A fitted model's guesses for materials that may not exist:

As4 Pt1 Si2 (space group P-1, triclinic) (evaluated at temperature T = 300 K) was studied in ML-r2SCAN meta-GGA, where its isotopically pure lattice thermal conductivity equals 23 W/(m K). Within ML-r2SCAN+rVV10, In1 Na1 Te4 Zn2 (space group P4bm, tetragonal) (temperature: 300) is found to have a mean lattice thermal conductivity with one isotope of each element at 300 K by the Boltzmann equation in r2SCAN of 1.4 W/(m K).